Predictions of a model fitted to DFT for real and hypothetical materials.

[ML-r2SCAN] a-TiSiB (atomic ratio Ti:Si:B = 14:69:17) (remark: a learned potential made the glass): energy of formation from the elements = 0.12 eV atom⁻¹
[ML-r2SCAN] WCuTaB amorphous alloy (atomic ratio W:Cu:Ta:B = 45:20:15:20) (remark: a learned potential made the glass): energy of formation from the elements = 0.16 eV atom⁻¹
[ML-r2SCAN+rVV10] a-WSiH (atomic ratio W:Si:H = 35:39:26, ρ = 2.561 g/cm³) (remark: a learned potential made the glass): energy of formation from the elements = 0.28 eV atom⁻¹
[ML-r2SCAN+rVV10] amorphous Zn68W18Ga14 oxide (remark: a learned potential made the glass): energy of formation from the elements = -1.83 eV atom⁻¹
[ML-r2SCAN+rVV10] a-Ti19Zr13Si1.3O66.7 (remark: a learned potential made the glass): energy of formation from the elements = -3.43 eV atom⁻¹
[ML-r2SCAN+rVV10] a-Ta17.1La10.6Hf4.5O67.7 (remark: a learned potential made the glass): energy of formation from the elements = -3.41 eV atom⁻¹
[ML-r2SCAN+rVV10] a-Si14La10.5Zr7Ti3.5O64.9 (remark: a learned potential made the glass): energy of formation from the elements = -3.41 eV atom⁻¹
[ML-r2SCAN] CoNbB amorphous alloy (atomic ratio Co:Nb:B = 67:22:11) (remark: a learned potential made the glass): energy of formation from the elements = 0.02 eV atom⁻¹
[ML-r2SCAN+rVV10] a-Bi32.8Y7.2O60 (remark: a learned potential made the glass): energy of formation from the elements = -1.72 eV atom⁻¹
[ML-r2SCAN+rVV10] a-Al18.5Sn15.2Ga3.3O63 (remark: a learned potential made the glass): energy of formation from the elements = -2.42 eV atom⁻¹
[ML-r2SCAN+rVV10] a-GeSeS (atomic ratio Ge:Se:S = 24:33:43) (remark: a learned potential made the glass): energy of formation from the elements = -0.16 eV atom⁻¹
[ML-r2SCAN+rVV10] a-SnGeS (atomic ratio Sn:Ge:S = 19:43:38) (remark: a learned potential made the glass): energy of formation from the elements = -0.15 eV atom⁻¹